# Properties predicted by machine learning for materials that may not exist (not simulated directly)

[ML-HSE06] HgMgSe2 (No. 156), (01-11)-oriented surface, from the bulk band edges: electron affinity = 4.93 eV
[ML-HSE06] C2FeMgO6 (No. 148), (10-14)-oriented surface, from the bulk band edges: electron affinity = 2.20 eV
[ML-r²SCAN+U] Ni3VO4 (Cmmm), (010) surface, from the bulk band edges: electron affinity = 2.56 eV
[ML-r²SCAN] O24P6Sn3W (No. 146), (11-23)-oriented surface, from the bulk band edges: electron affinity = 5.82 eV
[ML-r²SCAN+rVV10] CsNdSe2 (No. 166), (10-14)-oriented surface, from the bulk band edges (remark: 4f levels left out): electron affinity = 2.56 eV
[ML-r²SCAN] CdK4MgS8Si2 (No. 2), (010)-oriented surface, from the bulk band edges: electron affinity = 1.26 eV
[ML-r²SCAN] BaF12Mn3 (No. 2), (1-10)-oriented surface, from the bulk band edges: electron affinity = 6.72 eV
[ML-r²SCAN] Mg2ScInGa2O8 (P-1), (23-1) surface, from the bulk band edges: electron affinity = 3.38 eV
[ML-r²SCAN+rVV10] BF7Hg2 (No. 62), (001)-oriented surface, from the bulk band edges: electron affinity = 6.31 eV
[ML-HSE06] Li2HgSiSe4 (I-42m), (100) surface, from the bulk band edges: electron affinity = 4.48 eV
[ML-r²SCAN+rVV10] Mg5Se3S2 (Immm), (010) surface, from the bulk band edges: electron affinity = 2.77 eV
[ML-r²SCAN] N3ScW (No. 11), (001)-oriented surface, from the bulk band edges: electron affinity = 4.48 eV
[ML-HSE06] Y4GeSe8 (Pnma), (100) surface, from the bulk band edges: electron affinity = 4.62 eV
[ML-HSE06] Li4CaMo3O12 (P21), (100) surface, from the bulk band edges: electron affinity = 2.89 eV
[ML-r²SCAN] Na3O11SnV3 (No. 2), (001)-oriented surface, from the bulk band edges: electron affinity = 3.71 eV
[ML-r²SCAN] O8SnZr3 (No. 3), (001)-oriented surface, from the bulk band edges: electron affinity = 3.40 eV
[ML-r²SCAN+U] CrLaO6Te (No. 15), (011)-oriented surface, from the bulk band edges: electron affinity = 3.15 eV
[ML-HSE06] RaAlF5 (P212121), (001) surface, from the bulk band edges: electron affinity = -0.79 eV
[ML-r²SCAN+U] CrH6In (No. 148), (11-20)-oriented surface, from the bulk band edges: electron affinity = 3.54 eV
[ML-r²SCAN] Bi12O36Sc10SrZr (No. 1), (1-11)-oriented surface, from the bulk band edges: electron affinity = 2.56 eV
[ML-r²SCAN] BiO4Ti (No. 2), (001)-oriented surface, from the bulk band edges: electron affinity = 5.01 eV
[ML-r²SCAN] C4H4O4Br2 (No. 15), (111)-oriented surface, from the bulk band edges: electron affinity = 2.90 eV
[ML-HSE06] La6O12Se (No. 148), (10-14)-oriented surface, from the bulk band edges: electron affinity = 1.69 eV
[ML-r²SCAN] Ba2O6W (No. 14), (010)-oriented surface, from the bulk band edges: electron affinity = 2.83 eV
[ML-r²SCAN] BaGaInO4 (No. 160), (11-20)-oriented surface, from the bulk band edges: electron affinity = 2.83 eV
[ML-HSE06] AgYF4 (P4/mmm), (101) surface, from the bulk band edges: electron affinity = 3.01 eV
[ML-r²SCAN] HgO3Ta (No. 92), (104)-oriented surface, from the bulk band edges: electron affinity = 4.14 eV
[ML-r²SCAN] As4Cd2GeSi (No. 82), (101)-oriented surface, from the bulk band edges: electron affinity = 4.14 eV
[ML-HSE06] MgS2 (No. 58), (010)-oriented surface, from the bulk band edges: electron affinity = 3.14 eV
[ML-HSE06] Mo2Se2Te4W (No. 156), (11-20)-oriented surface, from the bulk band edges: electron affinity = 4.33 eV
[ML-r²SCAN] MoN3Y (No. 40), (110)-oriented surface, from the bulk band edges: electron affinity = 3.84 eV
[ML-HSE06] CaNb2O11Sr3Ti (No. 65), (221)-oriented surface, from the bulk band edges: electron affinity = 3.43 eV